Rough figures, taken from calculations and perturbed at random

## Hf0.5Zr0.5O2 in hafnia's polar orthorhombic form, with Hf and Zr in alternate (001) planes, complex of a H_i interstitial and an extra, interstitial oxygen atom
approximate HSE06 results
binding energy (positive if they attract) (Fermi level at mid-gap): 0.62 eV

## quartz (SiO2) in P3221, As on Si's site next to interstitial O
approximate HSE06 results
remark: the host may rearrange around As_Si–O_i(-3); As_Si–O_i(-3) may not be converged
binding energy (positive if they attract) (Fermi level at the conduction band's bottom): -0.61 eV

## wurtzite GaN, Al on Ga's site next to O on N's site
approximate HSE06 results
complex binding energy with E_F at the valence band's top: -0.29 eV

## zinc-blende GaAs, Mn in interstitial configuration in charge state +1, unpaired electrons: 4
approximate r2SCAN results
migration energy (in all three dimensions): 0.29 eV